A machine-learned model estimated all of the following values to approximate the stated functional; they are not calculations or measurements. Some random noise has been added.

Method: ML-hybrid DFT (HSE06); property: binding energy of the complex (neutral defects, positive if bound); structure: a Ni–S defect pair (Ni_Si–S_i) in zinc-blende GeSi (modeled as an ordered alloy); value: 1.29 eV.
This section concerns a vacancy–Re defect pair (V_Si–Re_Hf) in zircon-type HfSiO4, whose Eb (neutral defects, energy cost of separating the pair) in ML-hybrid DFT (HSE06) is about 3.5 eV.
Our ML-hybrid DFT (HSE06) estimate of the binding energy of the complex (positive means attraction) for neutral pair from neutral constituents for F on O's site next to interstitial Mo in wurtzite BeO (P63mc) is -0.5 eV.
For the MoN/Si(110) heterointerface hosting substitutional As on the Si site (remark: an idealized interface), the ML-DFT (r2SCAN) interface segregation energy (referenced to the dopant inside the semiconductor, negative if the best interface site attracts it) is -0.6 eV.
For a film of Ca(111) on Al-terminated 211 MAX-type V₂AlC(0001) with 8.6e14 H atoms per square centimetre at the interface (remark: this method has passed no lab check, and failed one on pairs that react), the ML-r2SCAN+rVV10 relaxed work of separation is 1.3 J/m2.
Our ML-DFT (r2SCAN) estimate of the bulk-to-interface segregation energy for the Cl interstitial at an interface site in the CoSi/Ge(111) stack (remark: an idealized interface) is -2.3 eV.
